{"compound": "F3La", "space_group": "P6_3cm", "method": "ML-r2SCAN", "predicted band gap [eV]": 6.88}